These calculated values have been blurred a little, so none is exact

{"compound": "2H-MoS2", "system": "V_S defect as a nearest neighbour of one O atom in place of a host S atom", "method": "approximate HSE06", "0/-1 level below the conduction band minimum [eV]": 0.21}
{"compound": "cubic Y2O3", "space_group": "Ia-3", "system": "Si on Y's site next to Si on Y's site", "method": "approximate HSE06", "charge transition level (+3/+2) below the conduction band minimum [eV]": 5.05}